Wherever a method is named below, the value is a machine-learned estimate of what it would give, not a calculation or measurement. Some random noise has been added.

If you need the binding energy (positive if they attract) (between neutral defects) for a pair made of interstitial H and interstitial Hf in silicon, surrogate DFT-HSE06 gives about 1.8 eV.
The relaxed separation work (lower of the values for leaving the impurity on the film or on the substrate) for Pt(111) in contact with WO3(001) (monoclinic tungsten trioxide structure) across an interface containing 3.7e14 atoms/cm² of F (remark: not checked against measurements), according to surrogate DFT-r2SCAN, is about 0.7 J/m^2.
Estimated binding energy Eb for neutral pair from neutral constituents (positive means attraction) for substitutional Hf on the Mo site paired with a Mo monovacancy in molybdenite (MoS2) (P63/mmc) (surrogate DFT-HSE06): about 0.06 eV.
The surrogate DFT-r2SCAN result for the relaxed work of adhesion of the Cr(110)/Ta2C(0001) (anti-CdI2 structure) stack with Cl at a coverage of 0.19 ML between the layers (remark: not checked against measurements) is about 2.5 J/m^2.
The surrogate DFT-r2SCAN functional places the minimum segregation energy (interface minus semiconductor interior, at the most favourable site) for As on a host lattice site at an interface site in the TaGe2/Ge(111) stack (remark: an idealized interface) at about -0.7 eV.
The surrogate DFT-HSE06 number for the binding energy of the complex (neutral defects, energy cost of separating the pair) of Ga on La's site next to interstitial Na in hexagonal La2O3 (P-3m1) is about 1.63 eV.
For reference, the surrogate DFT-r2SCAN work of separation after relaxation for Sc2O3(110) (bixbyite structure) coated with Au(001), with a sheet density of 6.6e14 P atoms per cm² at the boundary (remark: not checked against measurements) is 0.7 J/m^2.
For interstitial Co next to interstitial Pt in rutile GeO2 (P42/mnm), the binding energy E$_b$ for neutral defects (positive if bound) expected from surrogate DFT-HSE06 is about 0.2 eV.
The value we adopt for the surrogate DFT-r2SCAN dopant segregation energy of an interstitial C atom sitting between the Nb3Rh film and the Si(110) surface (remark: an idealized interface) is -3.40 eV.
[surrogate r2SCAN+rVV10] The work of adhesion (energy per area to part the interface into relaxed surfaces, leaving the impurity where the energy is lower) for an overlayer of Bi(0001) on Ta2Si(101) (CuAl2 structure) with Cl at 1.29 monolayer coverage at the buried interface (remark: this method has passed no lab check, and failed one on pairs that react) is about 0.5 J/m^2.
If you need the impurity-modified work of separation for CuAu(101) bonded to SiC(10-10) (4H structure) with 3.2e14 Zr atoms per square centimetre in between (remark: not checked against measurements), surrogate DFT-r2SCAN gives about 2.41 J/m^2.
The predicted relaxed adhesion energy (work per area to split the interface, minimized over which surface keeps the impurity) for Cu(111) bonded to NaTaO3(010) (orthorhombic perovskite structure) with 12.3 F atoms per square nanometre in between (remark: this method failed a lab check: a work of adhesion's change between two substrates), using surrogate r2SCAN+rVV10, is 0.9 J/m^2.
For the Al(111)-on-Nb-terminated NbB2(0001) (aluminium diboride structure) interface carrying F at 10.3 atoms per nm² (remark: this method has passed no lab check, and failed one on pairs that react), the surrogate r2SCAN+rVV10 relaxed separation work (lower of the values for leaving the impurity on the film or on the substrate) is 0.62 J/m^2.
What does surrogate DFT-HSE06 give for the binding energy (neutral pair from neutral constituents, isolated defects minus complex) of the O–Pt complex (O_i–Pt_i) in cubic Sc2O3 (Ia-3)? about 3.98 eV.
Applied to the Au_i–Ag_i center in diamond-cubic germanium (Fd-3m), surrogate DFT-HSE06 gives the binding energy for neutral pair from neutral constituents (positive = bound) as 0.9 eV.
The pairing energy (positive means attraction) for neutral defects obtained with surrogate DFT-HSE06 for the niobium interstitial adjacent to substitutional arsenic on the cerium site in ceria (CeO2) (Fm-3m) is about 2.8 eV.
